Calculated results with some random noise added

With approximate DFT-HSE06, we obtain for a Mg-on-Hf substitution (Mg(Hf)) in orthorhombic hafnia (HfO₂) [Pca2₁, #29] (remark: the host may rearrange around Mg_Hf(0)) a (−2/0) charge transition level above the VBM of 1.49 eV.